Surrogate-model predictions for materials that may not exist (not simulated directly)

Formula; Symmetry; Method; Mean electron mass [m_e]
K3PtHS2O6Cl2; Cmc21; ML-r²SCAN; 1.6